Surrogate-model predictions

monoclinic ZrO2, complex of substitutional La on the Zr sublattice and Li in place of one Zr atom; ML-HSE06 (remark: shallow levels aren't counted); depth of the +1/0 level below the CBM 4.62 eV
θ-Al2O3, nearest-neighbour configuration of Ga occupying one O site and an interstitial Mn atom; surrogate HSE06; binding energy (positive if they attract) (Ga_O(-1) + Mn_i(0) → Ga_O–Mn_i(-1)) 0.89 eV
4H-SiC, Be-on-C substitution as a nearest neighbour of substitutional B on the Si site; ML-predicted HSE06; neutral-state association energy 2.02 eV
cubic Y2O3, Ta on the Y sublattice with one Hf atom in place of a host Y atom as its nearest neighbour; estimated HSE06; fixed-charge binding energy for Hf_Y(0) + Ta_Y(-1) → Hf_Y–Ta_Y(-1) 0.54 eV